Estimates from a network trained on simulations for possibly hypothetical materials (not first-principles results)

ML-HSE06+SOC run on InxGa1−xAs (x = 0.1875)/In0.5Al0.1875Ga0.3125As heterojunction on In0.75Al0.25As(001) (remark: this method failed a lab check) finished: ΔEc (In0.5Al0.1875Ga0.3125As relative to In0.1875Ga0.8125As) = 0.12 eV
ML-HSE06+SOC run on GaP1−xSbx (x = 0.0625)/AlxGa1−xAs (x = 0.0625) heterojunction on AlAs0.8125P0.1875(001) (remark: this method failed a lab check) finished: ΔEc (Al0.0625Ga0.9375As relative to GaP0.9375Sb0.0625) = -0.02 eV
ML-HSE06+SOC run on GaAs1−xPx (x = 0.625)/In0.4375Al0.5625P0.625Sb0.375 heterojunction on InP(110) (remark: this method failed a lab check) finished: ΔEc (In0.4375Al0.5625P0.625Sb0.375 relative to GaAs0.375P0.625) = 0.61 eV
ML-HSE06+SOC run on InxGa1−xP (x = 0.875)/InxAl1−xP (x = 0.6875) heterojunction on GaSb(001) (remark: this method failed a lab check) finished: ΔEc (In0.6875Al0.3125P relative to In0.875Ga0.125P) = 0.37 eV
ML-HSE06+SOC run on InxAl1−xAs (x = 0.625)/HgxCd1−xS (x = 0.1875) heterojunction on InP(001) (remark: this method failed a lab check) finished: ΔEc (Hg0.1875Cd0.8125S relative to In0.625Al0.375As) = -0.49 eV
ML-HSE06+SOC run on In0.875Al0.125As0.6875P0.3125/AlP0.5Sb0.5 on GaP(001) (remark: this method failed a lab check) finished: ΔEc (AlP0.5Sb0.5 relative to In0.875Al0.125As0.6875P0.3125) = 0.03 eV
ML-HSE06+SOC run on In0.6875Al0.25Ga0.0625As/AlAs0.125Sb0.875 on InP(001) (remark: this method failed a lab check) finished: ΔEc (AlAs0.125Sb0.875 relative to In0.6875Al0.25Ga0.0625As) = 0.72 eV
ML-HSE06+SOC run on In0.5625Ga0.4375As/Al0.1875Ga0.8125As on GaAs(001) (remark: this method failed a lab check) finished: ΔEc (Al0.1875Ga0.8125As relative to In0.5625Ga0.4375As) = 0.54 eV
ML-HSE06+SOC run on GaAs1−xPx (x = 0.125)/AlxGa1−xAs (x = 0.9375) heterojunction on Al0.1875Ga0.8125P(001) (remark: this method failed a lab check) finished: ΔEc (Al0.9375Ga0.0625As relative to GaAs0.875P0.125) = -0.46 eV
ML-HSE06+SOC run on GaAs/In0.1875Al0.1875Ga0.625P on GaAs(001) (remark: this method failed a lab check) finished: ΔEc (In0.1875Al0.1875Ga0.625P relative to GaAs) = 0.14 eV
ML-HSE06+SOC run on GaSb/InxGa1−xSb (x = 0.5625) heterojunction on InP(001) (remark: this method failed a lab check) finished: ΔEc (In0.5625Ga0.4375Sb relative to GaSb) = -0.32 eV
ML-HSE06+SOC run on Cd0.6875Mg0.3125S0.4375Se0.5625/InP heterojunction on AlAs0.4375P0.5625(001) (remark: this method failed a lab check) finished: ΔEc (InP relative to Cd0.6875Mg0.3125S0.4375Se0.5625) = 0.14 eV
ML-HSE06+SOC run on AlxGa1−xSb (x = 0.875)/GaSb heterojunction on InAs0.5625P0.4375(001) (remark: this method failed a lab check) finished: ΔEc (GaSb relative to Al0.875Ga0.125Sb) = -0.16 eV
ML-HSE06+SOC run on InxGa1−xN (x = 0.125)/InxAl1−xN (x = 0.1875) heterojunction on Al0.5625Ga0.4375N(10−10) (remark: this method failed a lab check) finished: ΔEc (In0.1875Al0.8125N relative to In0.125Ga0.875N) = 0.56 eV
ML-HSE06+SOC run on Al0.125Ga0.875As/AlAs0.9375P0.0625 on Si0.25Ge0.75(001) (remark: this method failed a lab check) finished: ΔEc (AlAs0.9375P0.0625 relative to Al0.125Ga0.875As) = -0.07 eV
ML-HSE06+SOC run on InxGa1−xAs (x = 0.8125)/In0.25Al0.75As0.5Sb0.5 heterojunction on GaSb(001) (remark: this method failed a lab check) finished: ΔEc (In0.25Al0.75As0.5Sb0.5 relative to In0.8125Ga0.1875As) = 1.18 eV
ML-HSE06+SOC run on ZnxCd1−xSe (x = 0.875)/In0.875Ga0.125As0.125P0.875 heterojunction on InP(110) (remark: this method failed a lab check) finished: ΔEc (In0.875Ga0.125As0.125P0.875 relative to Zn0.875Cd0.125Se) = -0.11 eV
ML-HSE06+SOC run on HgxCd1−xS (x = 0.5)/Al0.1875Ga0.8125As0.0625Sb0.9375 heterojunction on In0.875Ga0.125P(110) (remark: this method failed a lab check) finished: ΔEc (Al0.1875Ga0.8125As0.0625Sb0.9375 relative to Hg0.5Cd0.5S) = 1.04 eV
ML-HSE06+SOC run on CdTe/Zn0.1875Cd0.8125Se0.25Te0.75 on CdTe(001) (remark: this method failed a lab check) finished: ΔEc (Zn0.1875Cd0.8125Se0.25Te0.75 relative to CdTe) = -0.19 eV
ML-HSE06+SOC run on In0.75Al0.25As0.625P0.375/InxAl1−xP (x = 0.1875) heterojunction on InAs(110) (remark: this method failed a lab check) finished: ΔEc (In0.1875Al0.8125P relative to In0.75Al0.25As0.625P0.375) = 0.21 eV
ML-HSE06+SOC run on Mg0.1875Cd0.0625Zn0.75O/MgxZn1−xO (x = 0.1875) heterojunction on GaN(0001) (remark: this method failed a lab check) finished: ΔEc (Mg0.1875Zn0.8125O relative to Mg0.1875Cd0.0625Zn0.75O) = 0.17 eV
ML-HSE06+SOC run on HgxCd1−xSe (x = 0.1875)/InxAl1−xAs (x = 0.9375) heterojunction on GaAs(110) (remark: this method failed a lab check) finished: ΔEc (In0.9375Al0.0625As relative to Hg0.1875Cd0.8125Se) = 0.28 eV
ML-HSE06+SOC run on InxAl1−xN (x = 0.0625)/AlxGa1−xN (x = 0.75) heterojunction on InN(0001) (remark: this method failed a lab check) finished: ΔEc (Al0.75Ga0.25N relative to In0.0625Al0.9375N) = -0.13 eV
ML-HSE06+SOC run on Hg0.375Cd0.125Mg0.5Te/CdSe on CdTe(001) (remark: this method failed a lab check) finished: ΔEc (CdSe relative to Hg0.375Cd0.125Mg0.5Te) = -0.60 eV